Machine-learning estimates:

- amorphous As10Sb3Te87: ML-r2SCAN+rVV10 (remark: a learned potential made the glass) ΔEf 0.1 eV atom⁻¹
- B₈Bi₇Ni₈Sn (Amm2, no. 38): ML-r2SCAN+rVV10 predicted bandgap 0.0 eV
- largely disordered La₃Cr/amorphous ZrO₂, with 4.5 O/nm² at the interface: ML-DFT (r2SCAN) (remark: a learned potential made the glass; this method failed a lab check) gate electrode EWF 3.5 eV
- Zr2Nb6In (I4/mmm), (001) surface: ML-RPBE OH adsorption energy using the revised PBE functional of Hammer, Hansen and Nørskov -1.4 eV
- W(110) (Im-3m)/tetragonal ZrO₂(001) interface: ML-r2SCAN+rVV10 with HSE06 band edges (remark: this method failed a lab check) electron injection barrier 1.3 eV
- Mn₃Nb₃Se₄Si₂Ta (Pnma, no. 62): ML-DFT (r2SCAN) predicted bandgap 0.0 eV
- Nb8SiGeSb2C4 (P-6m2): ML-DFT (r2SCAN) plasma energy 3.9 eV
- Rh2HfGe (I4/mmm), (110) surface: ML-DFT (r2SCAN) vacuum work function 4.1 eV
- amorphous Te₀.₃₆Ge₀.₂₈Al₀.₂₇Sb₀.₀₉: ML-r2SCAN+rVV10 (remark: a learned potential made the glass) density 5.0 g/cc
- Ca₂Pt₃Sb (R-3m, no. 166): ML-hybrid DFT (HSE06) predicted bandgap 0.0 eV
- La2GaN3 (C2/c), Dy on La's site: ML-hybrid DFT (HSE06) (remark: further charges may be stable; 4f levels left out) (+1/0) CTL above the VBM 0.0 eV
- GeTi (Pnma, no. 62): ML-DFT (r2SCAN) heat of formation -0.6 eV atom⁻¹
- Fe5Hf6Zn (Immm): ML-DFT (r2SCAN) plasma energy 3.2 eV
- K₂MgO₁₀P₂W (P4₁2₁2, no. 92): ML-DFT (r2SCAN) heat of formation -2.6 eV atom⁻¹
- amorphous Ti₀.₃₆Y₀.₃₄Hf₀.₃O₁.₈₃: ML-r2SCAN+rVV10 (remark: a learned potential made the glass) ΔEf -3.7 eV atom⁻¹
- amorphous S₀.₄₈Sb₀.₂₈Se₀.₂₄: ML-r2SCAN+D3 (remark: a learned potential made the glass) predicted bandgap without tail states 1.4 eV